a film of face-centered cubic Ag(110) on tetragonal BaSrTi2O6(110) [perovskite (100)] was studied in ML-r²SCAN+rVV10 with HSE06 band edges (remark: this method failed a lab check), where its electron barrier equals 0.1 eV. Within ML-r²SCAN+rVV10 with HSE06 band edges, Fm-3m Ir(111) on P4/mmm K2PdCl4(100) (remark: this method failed a lab check) is found to have an electron barrier of 1.7 eV. Within ML-r²SCAN+rVV10 with HSE06 band edges, P6/mmm BaAg5(0001) on Fm-3m CrN(100) (remark: this method failed a lab check) is found to have an electron barrier of 0.4 eV. Within ML-r²SCAN+rVV10 with HSE06 band edges, P41212 Ti5Si4(100) on P63/mmc LaSeF(10-10) (remark: this method failed a lab check) is found to have an electron barrier of 0.2 eV.